Estimates, from a fitted model

# ML-estimated bandgap [eV]; ML-estimated volume modulus [GPa]
LiMg$_{0.92}$Sr$_{0.08}$N | 3.17 100
Rb$_6$ZnS$_4$ | 3.00 22
Sr$_{0.03}$Cd$_{0.97}$Te | 1.57 41
HgN2 | 2.19 26
Sr$_2$Sm$_2$Mn$_4$Se$_2$O$_9$ | 1.78 100
Sn$_2$SbS$_{1.96}$Rh$_{0.04}$I$_3$ | 1.53 20
Ag$_2$BiAlSe$_4$ | 1.11 48
La$_{1.7}$Te$_3$Sb$_{0.3}$ | 0.50 56
Cu$_4$NiSi$_2$Te$_7$ | 0.65 54
Cs2VCuS4 (Fddd) | 1.81 22
BiOBr$_{0.86}$Cl$_{0.14}$ | 2.75 45
CsAgZrS3 | 1.80 36
KAg$_2$Sb | 0.77 32
Ca2TlClO3 | 2.87 80
Ca4Be3Si4TeS14 | 3.45 53
KSnAgS$_3$ | 2.21 24
CoGeN$_2$ | 1.92 190
K$_2$ZnSnSe$_4$ | 2.29 21
Mg2PInO6 | 5.15 130
Mg0.12Ti0.88O2 | 3.16 190
Lu$_{0.15}$Y$_{0.85}$InO$_3$ | 3.94 160
NaMn$_3$Sn$_2$O$_6$ | 2.37 80
(PH$_4$)$_2$SnCl$_6$ (#225) | 4.23 10
Pr$_2$Ti$_{1.8}$Hf$_{0.2}$S$_7$ | 0.96 77